Estimated by a model fitted to DFT

{"compound": "Im-3m Li(100) on I4/mmm Pt2Si(101)", "method": "ML-predicted r2SCAN+rVV10", "work of separation [J/m²]": 2.8}